Output of a DFT surrogate for known or invented materials

Calculations on palladium containing dissolved tin at 900 kelvin with ML-r²SCAN yield a Gibbs free energy of grain boundary segregation of -0.22 eV. Calculations on Na2InF5 (Cmcm, #63) with ML-r²SCAN yield a valence-band hole effective mass of 6.9 m0. With ML-r²SCAN, we obtain for Co2Au5 (010) (C2/c, #15) a WF of 4.95 eV. With ML-r²SCAN, we obtain for B2SF4 (C2, #5) an electronic dielectric constant of 2.21. Calculations on PdSi deposited on ZnTe(110) with ML-r²SCAN yield an energy per unit interface area of 0.79 J/m^2. Calculations on La2YAlF12 (C2221) with ML-r²SCAN yield a high-frequency dielectric constant ε∞ (r2SCAN) of 2.28. Calculations on lithium substituting for cadmium in Cd2ZnTe3 (Cc, #9) with ML-HSE (remark: further charges may be stable) yield an acceptor ionization energy (0/-1) of 0.03 eV. Calculations on BaLaTaO5 (011) (P-1, #2) with ML-r²SCAN yield an E_vac − E_VBM of 5.08 eV. With ML-r²SCAN, we obtain for paired Ni-on-Rh and Rh-on-Ni antisites in Ni2Rh4Sn2O (I4/mmm, #139) (charge: 0) a formation energy of a pair of neighbouring anti-site defects of 0.08 eV. Calculations on Ta2Zn2InSb5Te8Pb2 (P2_1/c, #14) with ML-r²SCAN yield an ε(0) of 37.0. With ML-HSE, we obtain for non-crystalline Si0.51Ti0.25Sc0.24O1.88 (remark: a learned potential made the glass) an estimated electronic band gap taking tail states into account of 4.60 eV. With ML-r2SCAN+rVV10, we obtain for a stack of two CuS2I monolayers (remark: this method failed a lab check) a work of adhesion (Wad) of 0.274 J/m^2. With ML-HSE, we obtain for the (20-1) surface of BaEuSiS4 (P21/m) (from the bulk band edges) an E_vac − E_VBM of 3.74 eV. With ML-r2SCAN+U, we obtain for CsCo(SeO4)2 (P-1, #2) a valence-band hole effective mass of 7.2 m0. Calculations on Ga2O3(0001) (corundum type) with an AgMg(110) overlayer with ML-r2SCAN+rVV10 (remark: this method failed a lab check) yield a separation work of 1.77 J/m^2. Calculations on orthorhombic perovskite-type CaTiO3(100) with a Mo(110) overlayer with ML-r2SCAN+rVV10 with HSE06 band edges yield a Schottky barrier height for electrons of 0.05 eV. With ML-r2SCAN+rVV10, we obtain for non-crystalline lanthanum yttrium silicon oxynitride (La0.54Y0.34Si0.12O0.932N0.419) (remark: a learned potential made the glass) a ΔEf of -2.97 eV per atom. Calculations on BeGeO3 (P6_3cm, #185) with ML-r²SCAN yield a formation energy per atom of -2.19 eV per atom. Calculations on SrRhGa2Al4 (P4/mmm, #123) with ML-r²SCAN yield an electrical resistivity at 300 K of 13.7 μΩ·cm. With ML-r2SCAN+rVV10 with HSE06 band edges, we obtain for Ti on Al's site in Al4SbAs3 (P-43m) (remark: further charges may be stable) an acceptor ionization energy (0/-1) of 1.38 eV. Calculations on bromine substituting for selenium in Fr2InSe4 (P2_1, #4) with ML-HSE (remark: further charges may be stable) yield a (+1/0) CTL above the VBM of 1.02 eV. With ML-r2SCAN with HSE06 band edges, we obtain for C on As's site in AgCu2AsS4 (I-42m) (remark: further charges may be stable) an acceptor ionization energy (0/-1) of 0.08 eV. With ML-r²SCAN, we obtain for AgHfGeS4 (Imma, #74) a plasma frequency of 2.24 eV. With ML-r2SCAN+rVV10 with HSE06 band edges, we obtain for HoHg(110) [Pm-3m] on top of Cs2S3(110) [Cmc2_1] (remark: this method failed a lab check; 4f levels left out) a Schottky barrier height for electrons of 1.11 eV.